Estimates, from a fitted model

# ML-estimated shear modulus μ [GPa]; ML-estimated thermal conductivity k [W/(m K)]; ML-estimated θ_D [K]; ML-estimated volume modulus [GPa]
cesium potassium lithium fluoride (Cs0.98K0.02LiF2) | 14.1, 0.9, 240, 29.9
Si12Sn (Fm-3m) | 53, 19, 490, 86
Al0.8Co6.32W0.704V0.176 | 95, 17, 450, 205
AlB2Sb5 (I4/mcm) | 35.4, 9, 260, 62
ZrSiS4 | 24.5, 2.8, 320, 44.7
TaY2 intermetallic | 29.2, 12, 220, 62
Cu3Al intermetallic | 44.8, 150, 330, 131
Hf2AlN | 108, 31, 420, 180
Mn2AlO2 (Cmmm) | 69, 7.0, 520, 126
Na2CS | 11.6, 3.0, 290, 23.9
Ca3Bi2 (P-3m1) | 19.4, 1.4, 190, 37.1
lithium samarium iridium fluoride (LiSmIrF8) | 20.5, 1.3, 270, 41.5
manganese aluminum carbide (Mn2AlC) | 93, 17, 590, 137
O6Sr2VZr | 83, 3.1, 520, 159
titanium nickel sulfide (TiNi2S4) | 40.4, 2.3, 370, 80
Al0.8Co6.22Sc0.1Cr0.88 intermetallic | 88, 22, 480, 176
calcium cobalt nitride (Ca6CoN5) | 39.0, 4.0, 420, 85
LaGeRu | 40.6, 10, 250, 66
ZrC0.799N0.141 | 173, 32, 670, 220
Sr6Cu11F34 | 25.9, 2.0, 340, 61
rubidium strontium fluoride | 21.8, 2.4, 290, 42.7
Cd2Li2BaClF7 | 23.4, 1.1, 300, 56
cobalt zinc iron oxide (Co0.51Zn0.49Fe2O4) | 62, 5.9, 530, 178
fluorine | 3.52, 2.3, 160, 4.01
strontium yttrium iron oxide (SrY2Fe2O7) | 73, 4.0, 480, 159
Gd2K3Sb3O12 | 52, 2.7, 400, 95
GaBMo | 131, 27, 560, 223
Ta2Rh3 intermetallic | 88, 12, 300, 244
AlAs0.8Bi0.2 | 37.6, 12, 330, 70
TbYGe | 45.9, 5.1, 290, 68
SbPd5B2 | 40.0, 20, 240, 162